These calculated values have been blurred a little, so none is exact

At the approximate HSE06 level, interstitial O in the first coordination shell of a single Nb atom replacing Hf in monoclinic HfO2 shows a -1/-2 thermodynamic level (from VBM) of 4.05 eV.